Rough figures, taken from calculations and perturbed at random

Compound; Symmetry; Case; Functional; Result
α-GaN; -; nearest-neighbor As_N–F_N pair; approximate hybrid DFT (HSE06); (2+/0) CTL below the CBM 1 eV
bixbyite In2O3; Ia-3; Ga on In's site next to Hf on In's site; approximate hybrid DFT (HSE06); E_bind (energy cost of separating the pair) for neutral pair from neutral constituents 0.06 eV